Surrogate-model predictions

Q: What does surrogate r2SCAN give for interstitial ruthenium diffusion in TiO2 (I41/amd) (anatase, charge 0)?
A: The migration barrier is 1.37 eV.